Within ML-r2SCAN meta-GGA, cubic ScCoPtFe (F-43m, no. 216) is found to have a plasma frequency of 4.82 eV.
Ni5Ir (Cmmm) was studied in ML-r2SCAN meta-GGA, where its plasma frequency equals 5.58 eV.
monoclinic Rh7In2Ga2 (C2/m, no. 12) was studied in ML-r2SCAN meta-GGA, where its plasma frequency equals 2.95 eV.
Within ML-r2SCAN meta-GGA, Zr4Co7Ge6 (Im-3m) is found to have a plasma frequency of 1.48 eV.
Within ML-r2SCAN meta-GGA, MgWC4 (Immm) is found to have a plasma frequency of 4.54 eV.
Sc4Zn3Si (P4/mmm) was studied in ML-r2SCAN meta-GGA, where its plasma frequency equals 3.27 eV.
Within ML-r2SCAN meta-GGA, cubic Pt2Sn2GeTe2 (F-43m, no. 216) is found to have a plasma frequency of 3.98 eV.
Within ML-r2SCAN meta-GGA, tetragonal SrLa2YIr (P4/mmm, no. 123) is found to have a plasma frequency of 2.83 eV.
hexagonal Ru3Al (P63/mmc, no. 194) was studied in ML-r²SCAN, from the Fermi surface, where its mean plasma frequency equals 4.42 eV.
La4Sn2P (C2/m) was studied in ML-r2SCAN meta-GGA, where its plasma frequency equals 1.93 eV.
Within ML-r2SCAN meta-GGA, ZrPd2N5 (Fmmm) is found to have a plasma frequency of 3.07 eV.
Within ML-r2SCAN meta-GGA, monoclinic La3Ni4Sn7 (C2/m, no. 12) is found to have a plasma frequency of 2.93 eV.
trigonal KInB2N2 (P31m, no. 157) was studied in ML-r2SCAN meta-GGA, where its plasma frequency equals 3.75 eV.
Y2Ag (P-62m) was studied in ML-r2SCAN meta-GGA, where its plasma frequency equals 2.23 eV.
Within ML-r2SCAN meta-GGA, MgRhAl6 (Pmn21) is found to have a plasma frequency of 4.43 eV.
cubic CaTaN2 (Fd-3m, no. 227) was studied in ML-r2SCAN meta-GGA, where its plasma frequency equals 4.85 eV.
orthorhombic LaPtAl2 (Cmcm, no. 63) was studied in ML-r2SCAN meta-GGA, where its plasma frequency equals 3.75 eV.
monoclinic AlCo4As2Ir3Pt3 (Cm, no. 8) was studied in ML-r2SCAN meta-GGA, where its plasma frequency equals 3.31 eV.
Rb3Te2Ge2 (Immm) was studied in ML-r2SCAN meta-GGA, where its plasma frequency equals 2.15 eV.
LaMn2GeP (I4mm) was studied in ML-r2SCAN meta-GGA, where its plasma frequency equals 1.68 eV.
Within ML-r2SCAN meta-GGA, monoclinic Ba3Ga7Sn4 (C2/m, no. 12) is found to have a plasma frequency of 3.42 eV.
Within ML-r2SCAN meta-GGA, LiNiAl2 (P63/mmc) is found to have a plasma frequency of 5.83 eV.
Within ML-r²SCAN, from the Fermi surface, cubic CaVO3 (Pm-3m, no. 221) is found to have a mean plasma frequency of 3.26 eV.
Within ML-r2SCAN meta-GGA, rhombohedral Ti5BSb3 (R3m, no. 160) is found to have a plasma frequency of 1.94 eV.